C8H6Cl2HgN4 (space group P2/c); ML-r2SCAN+rVV10; modulus of rigidity 6 GPa